Predictions of a model fitted to DFT for real and hypothetical materials (not simulated directly).

With ML-r2SCAN with hybrid band edges, we obtain for a-N₀.₈Ta₀.₂O₂.₅ on 4H-SiC (remark: a learned potential made the glass; this method failed a lab check) a CBO (N₀.₈Ta₀.₂O₂.₅ − 4H-SiC) of 1.6 eV.